ML estimates for real and hypothetical materials (not first-principles results).

| Compound | Symmetry | Functional | Electronic permittivity by r2SCAN |
|---|---|---|---|
| orthorhombic InCuSeS | #24 | ML-r2SCAN meta-GGA | 10.2 |